Surrogate-model predictions

Q: What does ML-r2SCAN+rVV10 give for I-42d AgAlTe$_2$ (101) with a P-3m1 Ag$_2$F (01-11) overlayer (remark: this method failed a lab check: work of separation)?
A: The W$_{sep}$ is 0.93 J m-2.

Task: estimate the ML-r2SCAN+rVV10 result for I4/mmm Sr$_4$As$_2$O (101) with a P6$_3$/mmc TaS$_2$ (0001) overlayer (remark: this method failed a lab check: work of separation).
Answer: W$_{sep}$ 1.09 J m-2

Q: What does ML-r2SCAN+rVV10 give for P4/nmm LaSF(001) on Aem2 Bi2TeO5(100)?
A: The W$_{sep}$ is 0.49 J m-2.

Task: estimate the ML-r2SCAN+rVV10 result for I4/mcm Ta$_5$Ge$_3$ (101) with an Im-3m Li (110) overlayer.
Answer: W$_{sep}$ 2.07 J m-2

Task: estimate the ML-r2SCAN+rVV10 result for Pm-3m LaSn3(100) on Fd-3m NdPt2(111).
Answer: W$_{sep}$ 2.56 J m-2

Q: What does ML-r2SCAN+rVV10 give for Fm-3m CaF$_2$ (110) with a Pm-3m HoMg (100) overlayer (remark: this method failed a lab check: work of separation)?
A: The W$_{sep}$ is 1.17 J m-2.

Task: estimate the ML-r2SCAN+rVV10 result for R-3m Sb$_2$Te$_2$Se (0001) with a P-3m1 La$_2$O$_2$S (0001) overlayer.
Answer: W$_{sep}$ 0.39 J m-2

Q: What does ML-r2SCAN+rVV10 give for P4/mmm CoPt (100) with a Pm-3m Fe$_4$N (111) overlayer?
A: The W$_{sep}$ is 4.86 J m-2.

Q: What does ML-r2SCAN+rVV10 give for Fm-3m LaBi (100) with an Immm V$_3$B$_4$ (112) overlayer?
A: The W$_{sep}$ is 1.73 J m-2.

Q: What does ML-r2SCAN+rVV10 give for P4/mmm NbIr(100) on Pm-3m Ti3AlC(100)?
A: The W$_{sep}$ is 5.23 J m-2.

Task: estimate the ML-r2SCAN+rVV10 result for P4/mmm CoPt (100) with a R-3c LaCuO$_3$ (11-20) overlayer.
Answer: W$_{sep}$ 3.18 J m-2

Task: estimate the ML-r2SCAN+rVV10 result for P6$_3$/mcm Hf$_5$Ge$_3$ (0001) with a Fm-3m Au (111) overlayer.
Answer: W$_{sep}$ 3.71 J m-2